Neural-network predictions for known or invented materials

Calculations on monoclinic La3Ga4Al7 in C2/m with ML-r2SCAN meta-GGA yield a minimum unscreened plasma frequency of 2.98 eV. With ML-r2SCAN meta-GGA, we obtain for orthorhombic Sr3Ti2Al3 in Cmcm a minimum unscreened plasma frequency of 0.90 eV. With ML-r2SCAN meta-GGA, we obtain for rhombohedral Pb4ZrSb3O13 in R3m a minimum unscreened plasma frequency of 1.92 eV. Calculations on tetragonal KZnGa3 in I4mm with ML-r2SCAN meta-GGA yield a minimum unscreened plasma frequency of 4.12 eV. With ML-r2SCAN meta-GGA, we obtain for La3Ni4As4 in Immm a minimum unscreened plasma frequency of 1.67 eV. Calculations on monoclinic Rb10In2Ag3I8Br12 in C2/m with ML-r2SCAN+rVV10 yield a minimum unscreened plasma frequency of 0.04 eV. Calculations on tetragonal Fe3In in I4/mmm with ML-r2SCAN meta-GGA yield a minimum unscreened plasma frequency of 5.86 eV. With ML-r2SCAN meta-GGA, we obtain for tetragonal Sc4Al3Fe3MoRh3 in I-4m2 a minimum unscreened plasma frequency of 1.30 eV. With ML-r2SCAN meta-GGA, we obtain for trigonal Y3CaIr2O9 in P-3m1 a minimum unscreened plasma frequency of 0.27 eV. With ML-r2SCAN meta-GGA, we obtain for rhombohedral Ba3Au7Ni2 in R-3m a minimum unscreened plasma frequency of 2.68 eV. Calculations on tetragonal BiNiCoGa2 in I-4m2 with ML-r2SCAN meta-GGA yield a minimum unscreened plasma frequency of 2.97 eV. Calculations on trigonal AlTl4Sr7 in P-3m1 with ML-r2SCAN+rVV10 yield a minimum unscreened plasma frequency of 1.55 eV. With ML-r2SCAN meta-GGA, we obtain for monoclinic Sr3CuPd3 in C2/m a minimum unscreened plasma frequency of 2.46 eV. Calculations on Zn6InGa3P8Ir2 in Pm with ML-r2SCAN meta-GGA yield a minimum unscreened plasma frequency of 1.07 eV. With ML-r2SCAN meta-GGA, we obtain for Sr2CaAu2 in P4/mbm a minimum unscreened plasma frequency of 3.01 eV. With ML-r2SCAN meta-GGA, we obtain for tetragonal Rh2As4MgSi3 in P-4m2 a minimum unscreened plasma frequency of 1.98 eV. With ML-r2SCAN meta-GGA, we obtain for Pt5Cu2Zn in Cc a minimum unscreened plasma frequency of 3.04 eV. Calculations on hexagonal Sc2In6Ge3 in P-62m with ML-r2SCAN meta-GGA yield a minimum unscreened plasma frequency of 3.36 eV. With ML-r2SCAN meta-GGA, we obtain for monoclinic TiMo6 in P2/m a minimum unscreened plasma frequency of 5.75 eV. Calculations on tetragonal Y2Co2Ga2VN in P4mm with ML-r2SCAN meta-GGA yield a minimum unscreened plasma frequency of 1.29 eV. With ML-r2SCAN meta-GGA, we obtain for LaBSb2Pd6Pt2 in Pm a minimum unscreened plasma frequency of 2.42 eV. Calculations on tetragonal WCrB2 in P4/mmm with ML-r2SCAN meta-GGA yield a minimum unscreened plasma frequency of 3.17 eV. Calculations on Mg3Cu4Ta2 in P-62m with ML-r2SCAN meta-GGA yield a minimum unscreened plasma frequency of 3.27 eV. With ML-r2SCAN meta-GGA, we obtain for orthorhombic Ba3RhGa in Fmmm a minimum unscreened plasma frequency of 1.65 eV. With ML-r2SCAN meta-GGA, we obtain for tetragonal La4S7 in I-42m a minimum unscreened plasma frequency of 0.21 eV. Calculations on monoclinic Ti2Ni4O3 in C2/m with ML-r2SCAN meta-GGA yield a minimum unscreened plasma frequency of 1.14 eV. With ML-r2SCAN meta-GGA, we obtain for monoclinic MnNiTiS4 in Cm a minimum unscreened plasma frequency of 0.76 eV. Calculations on triclinic MgCuAs in P1 with ML-r2SCAN meta-GGA yield a minimum unscreened plasma frequency of 0.65 eV. With ML-r2SCAN meta-GGA, we obtain for rhombohedral Au4Sn3In in R-3m a minimum unscreened plasma frequency of 8.23 eV. With ML-r2SCAN meta-GGA, we obtain for La2Pd3AlSi4 in P-4m2 a minimum unscreened plasma frequency of 2.43 eV. Calculations on orthorhombic CaCr4C in Pmmm with ML-r2SCAN meta-GGA yield a minimum unscreened plasma frequency of 0.93 eV. With ML-r2SCAN meta-GGA, we obtain for orthorhombic Ba10Ag3Sn2Ir4Pt6 in Imm2 a minimum unscreened plasma frequency of 0.85 eV.